Surrogate-model predictions

estimated r2SCAN+rVV10 gives the fcc Th(100)/aragonite-type LaBO$_3$(101) interface (remark: this method failed a lab check: work of separation) a work of interfacial separation of 1.1 J/m².

estimated r2SCAN+rVV10 gives the interface between Pd(111) and BaF$_2$(111) (fluorite type) (remark: this method failed a lab check: a work of adhesion's change between two substrates) a work of separation (WoS) of 0.7 J/m².

estimated r2SCAN+rVV10 gives the fcc Cu(110)/tetragonal V$_5$Si$_3$(110) interface a work of interfacial separation of 3.6 J/m².

estimated r2SCAN+rVV10 predicts that the TiO$_2$(101) (P4$_2$/mnm)/tetragonal AgAlSe$_2$(101) interface has a work of interfacial separation of 0.8 J/m².

estimated r2SCAN+rVV10 gives Pm-3m Sr3SnO(110) on Pnma Sr3GeO(010) (remark: this method failed a lab check: work of separation) a work of interfacial separation of 1.1 J/m².

estimated r2SCAN+rVV10 gives I41md TaAs(103) on Fm-3m LaSb(100) a work of interfacial separation of 1 J/m².

estimated r2SCAN+rVV10 gives the hexagonal NbN(10$\bar{1}$0)/tetragonal HgCdTe$_2$(112) [zincblende (110)] interface (remark: this method failed a lab check: work of separation) a work of interfacial separation of 0.3 J/m².

estimated r2SCAN+rVV10 gives the tetragonal CuBSe$_2$(110)/rhombohedral RbLaO$_2$(0001) interface a work of interfacial separation of 0.3 J/m².

estimated r2SCAN+rVV10 predicts that the cubic V$_3$Sb(111)/trigonal IrGe$_4$(0001) interface has a work of interfacial separation of 3.8 J/m².

estimated r2SCAN+rVV10 predicts that the fluorite-type NiSi$_2$(111)/C40 NbGe$_2$(10$\bar{1}$0) interface has a work of interfacial separation of 2.4 J/m².

estimated r2SCAN+rVV10 predicts that the interface between Mg(0001) and NbB(010) (CrB type) (remark: this method has passed no lab check, and failed one on pairs that react) has a work of separation (WoS) of 2.6 J/m².

estimated r2SCAN+rVV10 predicts that P4/nmm PaAs2(001) on I4/mmm WSi2(001) has a work of interfacial separation of 1.7 J/m².